Surrogate-model predictions

ML-predicted HSE06 gives S_int, q = +2 in InP (space group F-43m) (zinc-blende) a migration energy of 1.3 eV.

surrogate r2SCAN predicts that the +2 state of interstitial Si in La2O3 (space group P-3m1) (hexagonal) has a migration barrier of 1.64 eV.

surrogate r2SCAN gives vacancy-mediated Cd diffusion in Ga2O3 (space group C2/m) (β-phase, on Ga's site, paired with a vacancy of Ga, charge -4) a migration enthalpy of 1.99 eV.

surrogate HSE06 gives Y substituting Ca and migrating via a Ca vacancy in the -1 charge state in CaF2 (fluorite-type) a hopping barrier for long-range diffusion of 2.29 eV.

ML-HSE06 predicts that the -2 state of C interstitial in MgO (rock-salt) has a hopping barrier for long-range diffusion of 1.99 eV.

ML-HSE06 gives the Sr_Y-V_Y pair in charge state -4 in bixbyite Y2O3 an energy barrier for diffusion (excluding formation) of 2.75 eV.

ML-predicted r2SCAN gives Sc_Be with a neighbouring V_Be in the -1 charge state in BeO (wurtzite) a hopping barrier for long-range diffusion of 2.32 eV.

ML-predicted HSE06 predicts that interstitially diffusing Ga in charge state -1 in ZnTe (zinc-blende) has an activation energy for migration of 0.84 eV.